Estimates for ideal, clean interfaces

Formula & Theory & Remark & Work of separation [J/m²] \\
\hline
gallium phosphate (0001) on a germanium(100) substrate & ML-r2SCAN+rVV10 & - & 1.29 \\
hafnium triselenide (001) on a gadolinium orthogallate (001) substrate & ML-r2SCAN+rVV10 & - & 0.68 \\
rhodium(001) on calcium fluoride (110) & ML-r2SCAN+rVV10 & this method failed a lab check: a work of adhesion's change between two substrates & 0.72 \\
Pb(001) on ThO2(111) (fluorite structure) & ML-r2SCAN+rVV10 & this method failed a lab check: a work of adhesion's change between two substrates & 0.39 \\
copper(110) on a 4H silicon carbide (0001)A substrate & ML-r2SCAN+rVV10 & this method failed a lab check: work of separation & 3.7 \\
TmAu(111) on a phosphorus(010) substrate & ML-r2SCAN+rVV10 & this method failed a lab check: work of separation & 1.99 \\
Fd-3m LuIr2(100) on I-4 Cu2ZnSnS4(100) & ML-r2SCAN+rVV10 & this method failed a lab check: work of separation & 3.04 \\
P4/mbm Hf3Ge2(110) on P63/mmc Co(10-10) & ML-r2SCAN+rVV10 & - & 4.06 \\